La5AlAgOs in Pmmm was studied in ML-r2SCAN, where its real part ε_1 of the complex permittivity for 633 nm light equals -5.
SiPtGa in P-62m was studied in ML-r2SCAN, where its real part ε_1 of the complex permittivity for 633 nm light equals -2.